an ML model of a learned potential predicts that a-Si₂₅.₅Sr₁₄.₃O₅₀N₁₀.₂ has a density of 3.3 g/cm³. an ML model of a learned potential gives amorphous La53Sb47 oxide a density of 5.4 g/cm³. an ML model of a learned potential gives a-Al₁₇.₆La₉.₂Ta₆.₃Si₃.₇O₆₃.₂ a density of 4.9 g/cm³. an ML model of a learned potential gives a-Si₂₅.₁Al₁₀.₁Y₂.₂O₅₀N₁₂.₅ a density of 2.7 g/cm³. an ML model of a learned potential predicts that a-Al₁₉.₈Ti₁₁Si₅.₉O₆₃.₄ has a density of 3.2 g/cm³. an ML model of a learned potential predicts that a-Si₂₂.₃Sr₁₄Ta₁.₅O₆₂.₃ has a density of 3.4 g/cm³. an ML model of a learned potential gives a-SiAsSbTe (atomic ratio Si:As:Sb:Te = 26:4:11:59) a density of 4.6 g/cm³. an ML model of a learned potential gives a-Si₁₃.₈La₁₂.₃Sc₁₁.₂O₆₂.₈ a density of 4.3 g/cm³. an ML model of a learned potential predicts that a-Si₁₉.₈Al₁₂.₆Y₃.₆O₆₄ has a density of 2.7 g/cm³. an ML model of a learned potential predicts that a-Al₁₉.₃Si₁₄.₈Y₃O₆₃ has a density of 2.8 g/cm³. an ML model of a learned potential predicts that amorphous Al55Si25Ta20 oxide has a density of 3.8 g/cm³. an ML model of a learned potential predicts that amorphous As71Y19La10 oxynitride with 36% N has a density of 4.7 g/cm³. an ML model of a learned potential predicts that a-GeSiSbTeS (atomic ratio Ge:Si:Sb:Te:S = 10:8:7:50:25) has a density of 4.5 g/cm³. an ML model of a learned potential gives amorphous silicon zirconium yttrium oxide (Zr/(Si+Zr+Y) = 0.13, Y/(Si+Zr+Y) = 0.12) a density of 2.8 g/cm³. an ML model of a learned potential predicts that a-Al₂₇.₄Mg₇.₃Ti₄Si₁.₆O₅₉.₇ has a density of 3.0 g/cm³. an ML model of a learned potential predicts that a-Si₂₃.₅La₁₂.₆O₆₀.₁N₃.₈ has a density of 3.9 g/cm³. an ML model of a learned potential predicts that a-GeSbS (atomic ratio Ge:Sb:S = 15:27:58) has a density of 3.6 g/cm³. an ML model of a learned potential predicts that a-AlGeSiTeSe (atomic ratio Al:Ge:Si:Te:Se = 14:23:15:18:30) has a density of 4.2 g/cm³. an ML model of a learned potential gives a-GeSiSeS (atomic ratio Ge:Si:Se:S = 10:9:60:21) a density of 3.3 g/cm³. an ML model of a learned potential predicts that a-Si₁₅.₄Sc₁₄.₆Al₁₀.₅O₄₁.₇N₁₇.₉ has a density of 3.2 g/cm³. an ML model of a learned potential gives amorphous As51Y37Mg12 oxide a density of 4.3 g/cm³. an ML model of a learned potential predicts that a-La₁₅.₈Si₁₂Y₉.₈O₆₂.₄ has a density of 5.0 g/cm³. an ML model of a learned potential gives a-SiSbSeS (atomic ratio Si:Sb:Se:S = 7:12:69:12) a density of 4.0 g/cm³. an ML model of a learned potential gives a-Y₁₅Ta₁₀.₆Si₈.₅O₆₅.₉ a density of 5.4 g/cm³.